Approximate values: calculated results with some random noise added.

For the three-dimensional migration energy of interstitial F (F_i) diffusion in fcc Ni (Fm-3m, cubic), approximate r²SCAN yields 0.67 eV.
Note on interstitial Ar (Ar_i) diffusion in wurtzite BeO (P6_3mc, hexagonal, neutral): three-dimensional migration energy with approximate HSE06 is 1.21 eV.
With approximate r²SCAN, the barrier to migration in the [0 0 1] direction for Ni migration by the interstitial mechanism in ZrSiO4 (I41/amd, zircon-type, charge +2, unpaired electrons: 2) is about 0.9 eV.
At the approximate r²SCAN level, the migration energy in the (0 0 1) plane for interstitial Sn (Sn_i) diffusion in wurtzite GaN (P6_3mc, hexagonal, +4 charge state) (remark: In r2SCAN a form with the displaced host atom further from the guest, or the host further rearranged, lies up to 0.5 eV below the lowest compact form) is 2.1 eV.
In approximate r²SCAN, the three-dimensional migration energy associated with interstitial Ta (Ta_i) diffusion in diamond-cubic Si (Fd-3m, cubic, neutral, unpaired electrons: 1) (remark: If the spin changes on the way, to 3 unpaired electrons, the barrier in r2SCAN could be as low as 2.43 eV; If the spin changes on the way, to 3 unpaired electrons, the barrier in HSE06 could be as low as 2.36 eV) is about 2.60 eV.
Approximate r²SCAN | interstitial La (La_i) diffusion in diamond-cubic C (Fd-3m, cubic, +3 charge state) (remark: In r2SCAN, with 2 unpaired electrons, a form that isn't compact lies up to 1.6 eV below the one that the barrier counts from) | three-dimensional migration energy | about 3.3 eV
Next is interstitial P (P_i) diffusion in bulk 2H-WSe2 (P6_3/mmc, hexagonal, neutral, unpaired electrons: 1), where approximate r²SCAN puts the migration energy in the (0 0 1) plane at 2.22 eV.
[approximate HSE06] The migration barrier at least along [0 0 1] for C migration by the vacancy mechanism in Si3N4 (P63/m, β-phase, on N's site, paired with a vacancy of N, charge 0) (remark: In r2SCAN a form with the empty site further from the guest, or the host further rearranged, lies up to 0.4 eV below the lowest compact form; The program warned of excitonic_instability at the lowest form or on the highest hop, so an electronic state may not be the lowest; At the highest saddle the closed shell isn't the lowest electronic state) is 5.7 eV.
